The numbers that follow are not calculations or measurements: all are machine-learned estimates of what the specified method would give. Some random noise has been added.

According to ML-r2SCAN, the segregation energy per dopant atom for the Nb_i defect at the boundary between Ge(111) and a film of ZrGe2 (remark: an idealized interface) equals about -2.3 eV.
For reference, the ML-HSE06 incremental interstitial binding energy for interstitial Sc added to a vacancy decorated with four Sb on adjacent substitutional sites in silicon (remark: all defects neutral) is 1.8 eV.
Going by ML-r2SCAN, the segregation energy (final minus initial energy as the dopant leaves the semiconductor interior for the best interface site) for an interstitial W atom located at the SiGe(001)/Hf5Ge3 boundary (remark: an idealized interface) should be -2.65 eV.
For one Pt atom adsorbed on the sheet as a nearest neighbour of a single S adatom in monolayer WSe2, we find the ML-HSE06 defect binding energy (pair and separate parts all uncharged, positive means bound) to be about 2.22 eV.
Question: For Pd on the Ge sublattice and As occupying one Ge site side by side in SiGe, ordered as zinc blende (the real alloy is random), what is the pair binding strength (energy by which the neutral pair lies below its separate neutral constituents) in ML-HSE06? Answer: 1.5 eV.
